Machine-learning estimates

compound  symmetry  theory  optical absorption per unit volume of a small spherical particle in water between 400 and 700 nm [μm²/μm³]
Sr$_2$Zn$_3$Sn$_5$  No. 72  ML-r²SCAN  11.9
Rb$_4$Sb$_3$  No. 220  ML-r2SCAN+rVV10  6.42
Ir$_3$PtB$_3$  No. 148  ML-r²SCAN  15.2
Y2Zn5Ga  Cmcm  ML-r²SCAN  18.6
Ac$_2$VAgN  No. 123  ML-r²SCAN  22.4
Nb$_6$Mo$_2$Rh  No. 12  ML-r²SCAN  10.3
V$_4$Ni$_{10}$Pt$_7$  No. 11  ML-r²SCAN  8.40
Ni$_3$Au$_4$Sb  No. 139  ML-r²SCAN  17.2
ZnNb$_5$Sb$_2$  No. 115  ML-r²SCAN  11.6
BaCa5Au6  P2/m  ML-r²SCAN  36.8
ScAs$_2$Pd$_3$  No. 123  ML-r²SCAN  17.4
V$_5$Ni$_{18}$Sn$_2$B$_6$W$_3$  No. 12  ML-r²SCAN  12.4
MoGe$_3$  No. 71  ML-r²SCAN  6.22
TaPd$_2$Cu  No. 123  ML-r²SCAN  15.0
Zr3Sc2Al4Pd3Pt  Pm  ML-r²SCAN  15.7
As$_2$Au$_7$Zn  No. 115  ML-r²SCAN  17.7